Surrogate-model predictions for known or invented materials (not calculations):

ML-r²SCAN+rVV10 with HSE06 band edges predicts that Ta(110) deposited on BaO(110) has an E_c − E_F at the interface of -0.17 eV.
ML-r²SCAN+rVV10 with HSE06 band edges predicts that Y(0001) on Li2O(111) (antifluorite structure) has an E_c − E_F at the interface of 3.21 eV.
ML-r²SCAN+rVV10 with HSE06 band edges predicts that AgMg(110) on Hf-ended SrHfO3(010) (orthorhombic perovskite structure) has an E_c − E_F at the interface of 1.77 eV.
ML-r²SCAN+rVV10 with HSE06 band edges gives Os(0001) deposited on LiYF₄(112) an E_c − E_F at the interface of 4.47 eV.
ML-r²SCAN+rVV10 with HSE06 band edges predicts that Sb(0001) deposited on corundum-type Al₂O₃(0001) has an E_c − E_F at the interface of 5.50 eV.
ML-r²SCAN+rVV10 with HSE06 band edges predicts that NiAl(110) deposited on layered boron nitride-type BN(0001) has an E_c − E_F at the interface of 3.66 eV.
ML-r²SCAN+rVV10 with HSE06 band edges predicts that Ti(0001) on PbWO4(101) (scheelite structure) has an E_c − E_F at the interface of 1.21 eV.
ML-r²SCAN+rVV10 with HSE06 band edges predicts that Os(0001) deposited on LiF(001) has an E_c − E_F at the interface of 6.63 eV.
ML-r²SCAN+rVV10 with HSE06 band edges gives In(101) deposited on α-silicon nitride-type Si₃N₄(101̄0) an E_c − E_F at the interface of 3.87 eV.
ML-r²SCAN+rVV10 with HSE06 band edges gives Ag(001) deposited on corundum-type Ga₂O₃(011̄2) an E_c − E_F at the interface of 1.26 eV.
ML-r²SCAN+rVV10 with HSE06 band edges gives Bi(0001) deposited on LiTaO₃(101̄0) an E_c − E_F at the interface of 1.58 eV.
ML-r²SCAN+rVV10 with HSE06 band edges predicts that Co(0001) deposited on polar orthorhombic hafnia-type HfO₂(100) has an E_c − E_F at the interface of 2.08 eV.
ML-r²SCAN+rVV10 with HSE06 band edges predicts that Be(0001) deposited on NaF(001) has an E_c − E_F at the interface of 5.19 eV.
ML-r²SCAN+rVV10 with HSE06 band edges gives CuZn(110) deposited on NaTaO₃(120) an E_c − E_F at the interface of 0.13 eV.
ML-r²SCAN+rVV10 with HSE06 band edges gives TiAl(101) deposited on LaGaO₃(120) an E_c − E_F at the interface of 1.69 eV.
ML-r²SCAN+rVV10 with HSE06 band edges predicts that Zr(0001) deposited on LiF(110) has an E_c − E_F at the interface of 4.64 eV.
ML-r²SCAN+rVV10 with HSE06 band edges gives Al(001) on Li2O(111) (antifluorite structure) an E_c − E_F at the interface of 5.00 eV.
ML-r²SCAN+rVV10 with HSE06 band edges gives Co(0001) deposited on NaTaO₃(001) an E_c − E_F at the interface of 0.28 eV.
ML-r²SCAN+rVV10 with HSE06 band edges gives TiN(001) deposited on AlF₃(011̄2) an E_c − E_F at the interface of 1.53 eV.
ML-r²SCAN+rVV10 with HSE06 band edges predicts that Rh(111) deposited on MgTiO₃(101̄4) has an E_c − E_F at the interface of 1.54 eV.
ML-r²SCAN+rVV10 with HSE06 band edges predicts that Sc(0001) on LaAlO3(11−20) (rhombohedral perovskite structure) has an E_c − E_F at the interface of 0.84 eV.
ML-r²SCAN+rVV10 with HSE06 band edges gives Re(0001) on KCl(110) (rock salt structure) an E_c − E_F at the interface of 2.49 eV.
ML-r²SCAN+rVV10 with HSE06 band edges gives Ta(110) deposited on SrMoO₄(112) an E_c − E_F at the interface of 0.74 eV.